Approximate values from a learned model

Ba17Cu3Mg2Sr4 [P4/mnc] by ML-r2SCAN -> unscreened plasma energy (minimum over polarisation directions) 1.32 eV
Ag2AuLa8 [I4/m] by ML-r2SCAN -> unscreened plasma energy (minimum over polarisation directions) 2.31 eV
CoIr3Y4 [P4/mmm] by ML-r2SCAN -> unscreened plasma energy (minimum over polarisation directions) 3.23 eV
Mg6Rh2Ag [P-3m1] by ML-r2SCAN -> unscreened plasma energy (minimum over polarisation directions) 5.12 eV
As4Pt2Sn2Sr3 [P-3m1] by ML-r2SCAN+rVV10 -> unscreened plasma energy (minimum over polarisation directions) 0.41 eV
AsBi6Sb7Se2 [Ama2] by ML-r2SCAN+rVV10 -> unscreened plasma energy (minimum over polarisation directions) 1.06 eV
TiGa2 [I41/amd] by ML-r2SCAN -> unscreened plasma energy (minimum over polarisation directions) 2.87 eV
Hf6RhRu5 [Immm] by ML-r2SCAN -> unscreened plasma energy (minimum over polarisation directions) 3.88 eV
Al3Au4Ca2Zn [P-4m2] by ML-r2SCAN -> unscreened plasma energy (minimum over polarisation directions) 4.06 eV
Ag2In4LaY [P4mm] by ML-r2SCAN+rVV10 -> unscreened plasma energy (minimum over polarisation directions) 3.57 eV
LaInAl5 [P3m1] by ML-r2SCAN -> unscreened plasma energy (minimum over polarisation directions) 3.87 eV
AuMgMo2Y5Zn5 [P4/mmm] by ML-r2SCAN -> unscreened plasma energy (minimum over polarisation directions) 2.14 eV
CuGaMg [Imma] by ML-r2SCAN -> unscreened plasma energy (minimum over polarisation directions) 5.90 eV
CsSnTl3 [Cmcm] by ML-r2SCAN -> unscreened plasma energy (minimum over polarisation directions) 1.54 eV
TaTiB4 [Immm] by ML-r2SCAN -> unscreened plasma energy (minimum over polarisation directions) 6.71 eV
GaMg2NiPd8Sc4 [Imm2] by ML-r2SCAN -> unscreened plasma energy (minimum over polarisation directions) 3.64 eV